monoclinic MnMgV$_{2}$O$_{8}$ [No. 12] was studied in ML-r2SCAN+U, where its magnetic polarization J equals 0.003 T.
Within ML-r²SCAN, orthorhombic Cs$_{2}$Na$_{2}$LiCa$_{3}$I$_{6}$Br$_{7}$ [No. 62] is found to have a frequency of the strongest IR mode of 218 cm-1.